To the reader: each result here is what a machine-learned model estimates the named functional would give, not a calculation or measurement. Some random noise has been added.

Note that the estimated r2SCAN dopant segregation energy for OsO2 (relaxed from COD 9007542) on SiGe(100) with the Co interstitial at the interface (remark: an idealized interface) is -1.25 eV.
In the case of the In_Ge substitutional defect at the plane of contact between Be (hcp) and Ge(111) (remark: an idealized interface), the segregation energy (energy change on moving the dopant from inside the semiconductor to its most stable interface site) from estimated r2SCAN is about 0.0 eV.
For the interface segregation energy for Ta at an interstitial site at the plane of contact between Cd and Si(110) (remark: an idealized interface), the estimated r2SCAN value is -1.47 eV.
The best-site segregation energy for one W atom in an interstitial position at the buried interface of TaB2 (AlB2 type)-covered Si(111) (remark: an idealized interface), according to estimated r2SCAN, is -2.10 eV.
Estimated r2SCAN puts the bulk-to-interface transfer energy (dopant energy at the best interface site minus that in the semiconductor) for the Ti_i defect at the AuCu (relaxed from COD 9004223)/SiGe(110) interface (remark: an idealized interface) at about -2.1 eV.
The bulk-to-interface segregation energy for the Al_i defect at the boundary between Si(100) and a film of amorphous Zr0.9Al0.1O1.95 (remark: an idealized interface; a learned potential made the glass), according to estimated r2SCAN, is -1.7 eV.
The short answer is that the estimated r2SCAN segregation energy (minimum dopant energy over interface sites minus its energy within the semiconductor) for the amorphous La2O3/Si(100) interface with an interstitial Zn atom (remark: an idealized interface; a learned potential made the glass) is -2.3 eV.
Our estimated r2SCAN estimate of the segregation energy for the YSi/SiGe(100) heterointerface hosting an interstitial N atom (remark: an idealized interface) is -2.3 eV.
Going by estimated r2SCAN, the segregation energy (energy change on moving the dopant from inside the semiconductor to its most stable interface site) for interstitial Fe at the junction of amorphous Lu0.8Ti0.2O1.6 and Si(100) (remark: an idealized interface; a learned potential made the glass) should be -0.1 eV.
[estimated r2SCAN] The segregation energy (final minus initial energy as the dopant leaves the semiconductor interior for the best interface site) for Ti at an interstitial site at the boundary between Ge(110) and a film of V3Si (remark: an idealized interface) is -2.48 eV.
For a single P atom replacing Si at the buried interface of ScCu-covered Si(100) (remark: an idealized interface), the estimated r2SCAN interface segregation energy (lowest-energy interface site minus semiconductor bulk site) is about -0.9 eV.
Q: What is the estimated r2SCAN energy of segregation (dopant at the optimal interface site minus dopant in the semiconductor) for the Ge-on-Si substitution at an interface site in the Ca/Si(100) stack (remark: an idealized interface)? A: -0.6 eV.
